scandium digermanate (Sc2Ge2O7) (C2/m), (110) surface by ML-r2SCAN+rVV10 → E_vac − E_VBM 7.70 eV
CuNi2 (Fd-3m), V_Ni migration, path: the easiest by ML-r2SCAN on a learned potential's paths → Em 1.00 eV
In16La3Mg3Si7 (P4/m) by ML-r2SCAN, quasi-harmonic to first order → mean linear thermal expansion coefficient at room temperature from r2SCAN 17.7 10⁻⁶/K
ordered MgTe0.0625Se0.5S0.4375 (I-42m) by ML-r²SCAN → incompressibility 51.9 GPa